Estimates, from a fitted model

Columns: ML-estimated characteristic Debye temperature [kelvins]; ML-estimated total thermal conductivity [W/(m K)]; ML-estimated Young's modulus [GPa]
SrSn₃ | 196, 12.7, 53
CuPrEu | 152, 7.3, 33
Cd₀.₈₆Mn₀.₁₄Te | 152, 1.66, 36
OIr2 | 301, 43.1, 230
ScClO | 358, 8.3, 71
La₆ZnTe₁₅ | 205, 9.1, 65
CdFe3O | 362, 9.3, 180
BaGa₉Co₂ [P6/mmm, No. 191] | 315, 30.1, 110
Hf₂Ce | 166, 10.3, 72
Bi₁.₉W₀.₁Pd | 144, 10.5, 54
YBe₁₃ | 1009, 59, 270
NaCo₃Ru₄O₁₂ | 512, 4.31, 200
Na₅Pb₂O₆ | 333, 2.64, 80
Sr₂CdSb₂ | 211, 0.97, 53
Lu₂O | 281, 12.0, 150
NbO₃ | 440, 4.03, 150
Fe₀.₅₅Co₀.₄₅As₂ | 470, 7.0, 240
Ba₃Cr₂(SiO₄)₃ | 456, 2.88, 140
Ca₂SiPt₂ | 250, 16.1, 100
Pd0.5Pt3.5 | 243, 62, 170
LaRh2P2 | 356, 12.1, 190
SnPd₂O | 206, 18.6, 90
LaPt2Ir3 | 279, 15.0, 250
Mn₃Cu₀.₁₈Pd₀.₈₂N₀.₉₂ | 381, 9.8, 190
Pd₀.₂₁Rh₀.₇₉ | 440, 112, 310
Ru0.3Ni0.7 | 468, 56, 280
MnFeP₂O₇ | 508, 2.82, 120
BaPt₂Si₂ [I4/mmm, No. 139] | 254, 15.5, 120
Ni₇W₃ | 403, 32.1, 290
LaNiBO | 394, 13.2, 150
FePtSi | 295, 4.29, 180
FeTe₀.₈₂₈Se₀.₀₉₂ | 198, 2.03, 52